Surrogate-model predictions

We ran ML-estimated r²SCAN+rVV10 on the MnAl(001)/NiSb2(010) interface and found that its ideal work of separation (W_sep) is 2.35 J m-2.
When Zr(0001) on MoC(10−11) (tungsten carbide structure) is calculated with ML-estimated r²SCAN+rVV10 (remark: this method has passed no lab check, and failed one on pairs that react), the separation work is 4.37 J m-2.
We ran ML-estimated r²SCAN+rVV10 on the AlTi4N3(0001)/ZnSe(111)A interface (remark: this method failed a lab check: work of separation) and found that its ideal work of separation (W_sep) is 2.68 J m-2.
We ran ML-estimated r²SCAN+rVV10 on α-MoB-type WB(110) with an In(101) overlayer (remark: this method has passed no lab check, and failed one on pairs that react) and found that its separation work is 1.87 J m-2.
When the HfSi(001)/Bi(01-12) interface is calculated with ML-estimated r²SCAN+rVV10, the ideal work of separation (W_sep) is 1.44 J m-2.
We ran ML-estimated r²SCAN+rVV10 on C2/m MnPS3(001) on Fm-3m Cs2PtCl6(100) and found that its ideal work of separation (W_sep) is 0.14 J m-2.
We ran ML-estimated r²SCAN+rVV10 on the Ti2AlC(0001)/K3Bi(0001) interface (remark: this method failed a lab check: work of separation) and found that its ideal work of separation (W_sep) is 0.74 J m-2.
When CuZn(110) on Sr-ended SrVO3(001) (cubic perovskite structure) is calculated with ML-estimated r²SCAN+rVV10 (remark: this method has passed no lab check, and failed one on pairs that react), the separation work is 0.96 J m-2.